Surrogate-model predictions

Within ML-predicted r²SCAN+rVV10, Pd20Te7(01-12) (R-3) on a Bi2OS2(001) (P4/nmm) substrate (remark: this method failed a lab check: work of separation) is found to have a W_sep of 0.9 J/m^2.
Within ML-predicted r²SCAN+rVV10, bismuth(0001) deposited on Mo-terminated trimolybdenum silicide (110) (remark: this method has passed no lab check, and failed one on pairs that react) is found to have a W_sep of 2.6 J/m^2.
gold(110) (Fm-3m) on a tantalum arsenide (103) (I41md) substrate was studied in ML-predicted r²SCAN+rVV10, where its W_sep equals 1.8 J/m^2.
TbHg(110) (Pm-3m) on a beryllium carbide (111) (Fm-3m) substrate was studied in ML-predicted r²SCAN+rVV10 (remark: this method failed a lab check: work of separation), where its W_sep equals 1.4 J/m^2.
hafnium diboride (10-11) (P6/mmm) on a Hf5Ge3(10-10) (P63/mcm) substrate was studied in ML-predicted r²SCAN+rVV10, where its W_sep equals 4.3 J/m^2.
Within ML-predicted r²SCAN+rVV10, niobium-germanium(111) (Pm-3n) on a tantalum hemicarbide (01-11) (P-3m1) substrate is found to have a W_sep of 3.8 J/m^2.
Within ML-predicted r²SCAN+rVV10, HgCdO2(100) (C2/m) on a CaIr2P2(10-10) (P3221) substrate is found to have a W_sep of 1.5 J/m^2.
lanthanum dihydride (111) (Fm-3m) on a Ru4Si3(001) (Pnma) substrate was studied in ML-predicted r²SCAN+rVV10, where its W_sep equals 2.5 J/m^2.
terbium phosphate (100) (I41/amd) on an yttrium phosphate (100) (I41/amd) substrate was studied in ML-predicted r²SCAN+rVV10, where its W_sep equals 1.9 J/m^2.
molybdenum dioxide (101) (P42/mnm) on an IrGe(011) (Pnma) substrate was studied in ML-predicted r²SCAN+rVV10, where its W_sep equals 1.6 J/m^2.
Within ML-predicted r²SCAN+rVV10, strontium(001) deposited on tungsten carbide-type tantalum nitride (10−10) (remark: this method has passed no lab check, and failed one on pairs that react) is found to have a W_sep of 1.9 J/m^2.
Within ML-predicted r²SCAN+rVV10, Ta3Al2C(100) (P4132) on a boron phosphide (100) (F-43m) substrate (remark: this method failed a lab check: work of separation) is found to have a W_sep of 3.5 J/m^2.
LuRh2(110) (Fd-3m) on a LaCuO3(11-20) (R-3c) substrate was studied in ML-predicted r²SCAN+rVV10, where its W_sep equals 4.5 J/m^2.
Within ML-predicted r²SCAN+rVV10, indium(110) (I4/mmm) on a boron phosphate (100) (I-4) substrate (remark: this method failed a lab check: work of separation) is found to have a W_sep of 0.3 J/m^2.
Within ML-predicted r²SCAN+rVV10, TiRu(110) (Pm-3m) on a hafnium disulfide (0001) (P-3m1) substrate (remark: this method failed a lab check: work of separation) is found to have a W_sep of 2 J/m^2.
tungsten monoboride (001) (I41/amd) on a tin disulfide (0001) (P-3m1) substrate was studied in ML-predicted r²SCAN+rVV10 (remark: this method failed a lab check: work of separation), where its W_sep equals 1.4 J/m^2.